Rough figures, taken from calculations and perturbed at random

monoclinic HfO2 (P21/c), C substituting for O and substitutional In on the Hf site on neighbouring sites; approximate HSE06; E_C − ε(0/-3) 2.18 eV
4H-SiC, 1NN complex of O occupying one C site with a vacancy left by a missing Si atom; approximate HSE06; E(-1/-2) − E_VBM 2.62 eV